# Estimates from a network trained on simulations for possibly hypothetical materials (not simulated directly)

We ran ML-r²SCAN with HSE06 band edges on Hg_Ga in Ga₇AgHg₂S₁₃ [P6₃/mmc] (remark: further charges may be stable) and found that its transition level above valence band (0/-1) is 0.38 eV.